Estimates from a network trained on simulations for known or invented materials (not simulated directly)

[ML-HSE06] orthorhombic TiLa₂O₅ in Cmc2₁, no. 36, Tiᵢ center (remark: further charges may be stable): (1+/0) charge transition level above the VBM = 4.62 eV
[ML-r2SCAN] trigonal Ni₉Mg₆TeAs₂ in P3̄m1, no. 164, V_As× center, in the arsenic-rich limit: defect formation enthalpy ΔH_f = 2.00 eV